Estimated by a model fitted to DFT

the LaGa₂ (101̄2)/FeAl₃Si₂ (001) interface was studied in surrogate r2SCAN+rVV10, where its ideal work of separation equals 2.63 J/m^2.
R-3m LiPb(01-12) on Pa-3 PdAs2(110) was studied in surrogate r2SCAN+rVV10, where its ideal work of separation equals 1.17 J/m^2.
Within surrogate r2SCAN+rVV10, Fm-3m GdSb(100) on R-3m PtCoO2(0001) is found to have an ideal work of separation of 3.71 J/m^2.
the LiF (100)/RbPrSe₂ (101̄1) interface was studied in surrogate r2SCAN+rVV10, where its ideal work of separation equals 0.22 J/m^2.
Y (0001) bonded to NaTaO₃ (001) was studied in surrogate r2SCAN+rVV10 (remark: this method failed a lab check: a work of adhesion's change between two substrates), where its ideal work of separation equals 1.92 J/m^2.
P21/m MoTe2(001) on P4/mcc NbTe4(111) was studied in surrogate r2SCAN+rVV10, where its ideal work of separation equals 0.24 J/m^2.
Within surrogate r2SCAN+rVV10, the ZrTe₂ (0001)/cubic ZrO₂ (110) interface (remark: this method failed a lab check: work of separation) is found to have an ideal work of separation of 0.5 J/m^2.
Within surrogate r2SCAN+rVV10, the AgCuS (001)/trigonal La₂O₃ (0001) interface is found to have an ideal work of separation of 0.86 J/m^2.
Within surrogate r2SCAN+rVV10, the hexagonal YSi₂ (101̄1)/TiW (111) [bcc (111)] interface is found to have an ideal work of separation of 3.68 J/m^2.
the NiSb₂ (010)/Cu (111) interface was studied in surrogate r2SCAN+rVV10, where its ideal work of separation equals 1.8 J/m^2.
the CaZrO₃ (010)/BiOI (001) interface was studied in surrogate r2SCAN+rVV10, where its ideal work of separation equals 0.49 J/m^2.
Within surrogate r2SCAN+rVV10, R-3m KSmS2(0001) on I4/mmm Th2N2Te(101) is found to have an ideal work of separation of 0.97 J/m^2.
Fd-3m Si(100) on F-43m AlAs(100) was studied in surrogate r2SCAN+rVV10, where its ideal work of separation equals 1.79 J/m^2.
P4/mmm CoPt(101) on Pnma GeS(100) was studied in surrogate r2SCAN+rVV10 (remark: this method failed a lab check: work of separation), where its ideal work of separation equals 1.23 J/m^2.
Within surrogate r2SCAN+rVV10, P63/mmc Ho(0001) on Immm CsS(010) (remark: this method failed a lab check: work of separation) is found to have an ideal work of separation of 1.65 J/m^2.
the Nb₄AlC₃ (0001)/Sr₂ZnN₂ (110) interface was studied in surrogate r2SCAN+rVV10 (remark: this method failed a lab check: work of separation), where its ideal work of separation equals 2.99 J/m^2.
the Ba₂PCl (101̄4)/TeO₂ (101) interface was studied in surrogate r2SCAN+rVV10, where its ideal work of separation equals 1.49 J/m^2.
the Nb₃Te (100)/YB₂ (112̄0) interface was studied in surrogate r2SCAN+rVV10, where its ideal work of separation equals 3.29 J/m^2.
Within surrogate r2SCAN+rVV10, the ScTe (101̄3)/Re (0001) interface is found to have an ideal work of separation of 2.67 J/m^2.
the Hf₂Si (001)/Nb (100) interface was studied in surrogate r2SCAN+rVV10, where its ideal work of separation equals 4.81 J/m^2.
Within surrogate r2SCAN+rVV10, P212121 BaGeO3(001) on P21/c La2Si2O7(001) is found to have an ideal work of separation of 0.99 J/m^2.
Fm-3m YH2(111) on Fm-3m Mg2Sn(111) was studied in surrogate r2SCAN+rVV10 (remark: this method failed a lab check: work of separation), where its ideal work of separation equals 0.89 J/m^2.
Pm-3m CuAu3(100) on Fm-3m Co(110) was studied in surrogate r2SCAN+rVV10, where its ideal work of separation equals 3.57 J/m^2.
Within surrogate r2SCAN+rVV10, the Ca (110)/Mg₂Ge (110) interface (remark: this method failed a lab check: work of separation) is found to have an ideal work of separation of 1.3 J/m^2.